# Properties predicted by machine learning for materials that may not exist (not simulated directly)

Task: estimate the ML-r2SCAN+rVV10 result for C2/m Nb2Se(001) on Pm-3n Nb3Sn(100) (remark: this method failed a lab check).
Answer: interface separation energy 2.27 J m⁻²

Task: estimate the ML-r2SCAN+rVV10 result for rhombohedral B(10-11) covered by bcc Li(110) (remark: this method failed a lab check).
Answer: interface separation energy 2.75 J m⁻²

Task: estimate the ML-r2SCAN+rVV10 result for cubic Sn(110) covered by fcc Au(110), lattice match 2 (remark: this method failed a lab check).
Answer: interface separation energy 1.90 J m⁻²

Q: What does ML-r2SCAN+rVV10 give for cubic GaN(110) covered by tetragonal Ba2PbO4(001) (remark: this method failed a lab check)?
A: The interface separation energy is 1.32 J m⁻².

Q: What does ML-r2SCAN+rVV10 give for tetragonal NbP(001) covered by PbFCl-type BaHBr(101), lattice match 2 (remark: this method failed a lab check)?
A: The interface separation energy is 1.58 J m⁻².

Task: estimate the ML-r2SCAN+rVV10 result for P4/nmm ThOS(001) on Pnma Ca2SiO4(100) (remark: this method failed a lab check).
Answer: interface separation energy 0.51 J m⁻²

Q: What does ML-r2SCAN+rVV10 give for palmierite-type Ba3V2O8(01-12) covered by tetragonal Ba2TiSi2O8(100) (remark: this method failed a lab check)?
A: The interface separation energy is 1.12 J m⁻².

Task: estimate the ML-r2SCAN+rVV10 result for tetragonal Ni3P(110) covered by hexagonal Ti(0001) (remark: this method failed a lab check).
Answer: interface separation energy 4.44 J m⁻²

Task: estimate the ML-r2SCAN+rVV10 result for orthorhombic Zn2SnO4(010) [spinel (110)] covered by rhombohedral ZnGeO3(0001), lattice match 3 (remark: this method failed a lab check).
Answer: interface separation energy 1.54 J m⁻²

Q: What does ML-r2SCAN+rVV10 give for orthorhombic PbZrO3(001) covered by orthorhombic Rh2S3(100) (remark: this method failed a lab check)?
A: The interface separation energy is 1.23 J m⁻².

Task: estimate the ML-r2SCAN+rVV10 result for R3m InSe(0001) on Fm-3m GeTe(100) (remark: this method failed a lab check).
Answer: interface separation energy 0.29 J m⁻²

Task: estimate the ML-r2SCAN+rVV10 result for half-Heusler NbFeSb(110) covered by cubic Ca3SnO(110) (remark: this method failed a lab check).
Answer: interface separation energy 1.51 J m⁻²

Q: What does ML-r2SCAN+rVV10 give for P42/mnm MgF2(100) on Pm-3m TbMg(100) (remark: this method failed a lab check)?
A: The interface separation energy is 1.15 J m⁻².

Task: estimate the ML-r2SCAN+rVV10 result for cubic CdS(110) covered by hexagonal LaCu2(10-10) (remark: this method failed a lab check).
Answer: interface separation energy 1.85 J m⁻²

Task: estimate the ML-r2SCAN+rVV10 result for rhombohedral KNdTe2(10-14) covered by cubic CaO(100) (remark: this method failed a lab check).
Answer: interface separation energy 0.56 J m⁻²

Task: estimate the ML-r2SCAN+rVV10 result for cubic Dy2O3(110) covered by cubic PbSe(110) (remark: this method failed a lab check).
Answer: interface separation energy 0.72 J m⁻²